| Formula | Symmetry | Method | Result |
|---|---|---|---|
| Sr5(PrO3)3Br | C2221 | ML-r2SCAN | average LO phonon energy 49.4 meV |
| CaGeSn<sub>2</sub>S<sub>4</sub> | R-3m | ML-r²SCAN, of the electrons alone, at long wavelengths | n 3.76 |
| BaY<sub>2</sub>Mg<sub>14</sub>Al<sub>2</sub>In<sub>2</sub> | C2/m | ML-r2SCAN | cohesive energy of the solid 2.33 eV per atom |
| copper platinum oxide Cu<sub>8</sub>Pt<sub>8</sub>O<sub>27</sub> | P-4m2 | ML-r²SCAN+U | volume per atom 10.9 Å³/atom |